# Values estimated by a neural network for possibly hypothetical materials (not simulated directly)

When Sr2DyCu2GaO7 [#46] is calculated with ML-HSE06 (remark: 4f levels left out), the predicted band gap is 2.82 eV.

When Sr8AsP3S2 [#122] is calculated with ML-r2SCAN+rVV10, without spin-orbit coupling, averaged at 300 K, over all directions, the mean hole mass is 0.87 mₑ.

We ran ML-DD-RSH-CAM on F on Se's site in GaSe [R3m] (remark: further charges may be stable) and found that its transition level above valence band (+1/0) is 1.03 eV.

We ran ML-r2SCAN+rVV10 with HSE06 band edges on Ni_Cu in emplectite BiCuS2 (remark: further charges may be stable) and found that its transition level above valence band (+1/0) is 0.63 eV.

When the amorphous SiO2/HfO2 interface modified by an oxide layer of 50 at.% Tm and 50 at.% Y on a cation basis is calculated with ML-r2SCAN (remark: a learned potential made the glass; this method failed a lab check; the HfO2 is largely crystalline), the threshold shift is -0.318 V.

We ran ML-r2SCAN with HSE06's shift on Zr0.63Ba0.23Ti0.14O1.77 glass (remark: a learned potential made the glass; this method failed a lab check) and found that its predicted Tauc gap is 4.74 eV.

We ran ML-r2SCAN+rVV10 with HSE06 band edges on monolayer SnS on HfTe2 (remark: this method failed a lab check) and found that its electron barrier is 1.73 eV.

We ran ML-r2SCAN+rVV10 on Va_Se^× in MgBeSe2 [#31] (Se-rich conditions) and found that its formation energy is 4.32 eV.

We ran ML-r2SCAN on Sc3Ni2 [#148] and found that its shear modulus is 15.7 GPa.

We ran ML-r2SCAN on the indium–palladium anti-site defect pair in LaPdIn5 [#123] (charge: 0) and found that its energy to exchange two nearby atoms is 1.58 eV.

When the (100) surface of Sr2AgF7 [P-1] (from the bulk band edges) is calculated with ML-r2SCAN, the ionization energy is 8.12 eV.

We ran an ML model of the study of adsorption in HSE06+D4 (starting from r2SCAN's structures) on Ti4GaSbN2(0001) [#187] and found that its adsorption energy of OH by HSE06+D4 is -2.51 eV.